## YGaO3/Ba0.5Pb0.5Hf0.75Ti0.25O3 heterostructure, coherently strained to (001)-oriented K0.5Ag0.5NbO3
an ML model of a dielectric-dependent hybrid + SOC results
remark: this method failed a lab check
CBM of Ba0.5Pb0.5Hf0.75Ti0.25O3 relative to YGaO3: -1.30 eV

## Na0.5Ag0.5SbO3/K0.5Na0.5NbO3 heterostructure, coherently strained to (001)-oriented LaAlO3
an ML model of a dielectric-dependent hybrid + SOC results
remark: this method failed a lab check
CBM of K0.5Na0.5NbO3 relative to Na0.5Ag0.5SbO3: 0.83 eV

## PbTiO3/La0.5Bi0.5ScO3 heterostructure, coherently strained to (001)-oriented NaTaO3
an ML model of a dielectric-dependent hybrid + SOC results
remark: this method failed a lab check
CBM of La0.5Bi0.5ScO3 relative to PbTiO3: 1.12 eV

## BiScO3/YIn0.5Lu0.5O3 on LaScO3(001)
an ML model of a dielectric-dependent hybrid + SOC results
remark: this method failed a lab check
CBM of YIn0.5Lu0.5O3 relative to BiScO3: 1.72 eV

## β-(Al0.125Ga0.875)2O3/β-Al0.5In0.5GaO3 heterostructure, coherently strained to (−201)-oriented β-Al0.25Ga1.75O3
an ML model of a dielectric-dependent hybrid + SOC results
remark: this method failed a lab check
CBM of β-Al0.5In0.5GaO3 relative to β-Al0.25Ga1.75O3: -0.12 eV

## β-Al0.75In0.5Ga0.75O3/β-AlIn0.25Ga0.75O3 heterostructure, coherently strained to (−201)-oriented β-Al0.5Ga1.5O3
an ML model of a dielectric-dependent hybrid + SOC results
remark: this method failed a lab check
CBM of β-AlIn0.25Ga0.75O3 relative to β-Al0.75In0.5Ga0.75O3: 0.47 eV

## β-Ga2O3/β-Al0.25Ga1.75O3 on β-In0.25Ga1.75O3(010)
an ML model of a dielectric-dependent hybrid + SOC results
remark: this method failed a lab check
CBM of β-Al0.25Ga1.75O3 relative to β-Ga2O3: 0.22 eV

## SrHfO3/AgTa0.25Nb0.75O3 heterostructure, coherently strained to (001)-oriented KTa0.25Nb0.75O3
an ML model of a dielectric-dependent hybrid + SOC results
remark: this method failed a lab check
CBM of AgTa0.25Nb0.75O3 relative to SrHfO3: -2.80 eV

## La0.5Bi0.5ScO3/PbTiO3 on BaTi0.25Ge0.75O3(001)
an ML model of a dielectric-dependent hybrid + SOC results
remark: this method failed a lab check
CBM of PbTiO3 relative to La0.5Bi0.5ScO3: -1.24 eV

## K0.5Na0.5TaO3/NaTaO3 on LSAT(001)
an ML model of a dielectric-dependent hybrid + SOC results
remark: this method failed a lab check
CBM of NaTaO3 relative to K0.5Na0.5TaO3: 0.28 eV

## Ba0.5Sr0.5Ti0.5Ge0.5O3/SrHfO3 heterostructure, coherently strained to (001)-oriented LaScO3
an ML model of a dielectric-dependent hybrid + SOC results
remark: this method failed a lab check
CBM of SrHfO3 relative to Ba0.5Sr0.5Ti0.5Ge0.5O3: 1.63 eV

## CaHf0.5Ti0.5O3/Ca0.5Pb0.5SnO3 heterostructure, coherently strained to (001)-oriented SrGeO3
an ML model of a dielectric-dependent hybrid + SOC results
remark: this method failed a lab check
CBM of Ca0.5Pb0.5SnO3 relative to CaHf0.5Ti0.5O3: -0.38 eV